{"formula": "Ni6RhAl5", "sg": "Immm", "xc": "ML-DFT (r2SCAN)", "plasma frequency along the direction where it is highest [eV]": 4.6}
{"formula": "Ca(BrO3)2", "sg": "Cc", "xc": "ML-DFT (r2SCAN)", "energy spacing of the two uppermost valence bands [eV]": 0.00}
{"formula": "Sr12ZnLi3", "sg": "P4/mmm", "xc": "ML-DFT (r2SCAN)", "interband ε2 at 0.75 eV": 33}
{"formula": "MgSn5Se6", "sg": "C2/m", "xc": "ML-r²SCAN+rVV10", "first-order pressure coefficient of the electronic gap [meV/GPa]": -57}
{"formula": "Hf9Th3Pt2N4", "sg": "I41/amd", "xc": "ML-DFT (r2SCAN)", "D(EF) [per eV per atom]": 0.58}
{"formula": "TiPtGa2", "sg": "P-4m2", "xc": "ML-DFT (r2SCAN)", "interband ε2 at 0.75 eV": 30}
{"formula": "Rb2LiCo(CN)6", "sg": "P2_1/c", "xc": "ML-DFT (r2SCAN)", "width of the widest forbidden frequency range between phonon bands [cm-1]": 1649}
{"formula": "Ti2MnOs3", "sg": "P-3m1", "xc": "ML-DFT (r2SCAN)", "root-mean-square Fermi velocity [×10⁵ m/s]": 4.6}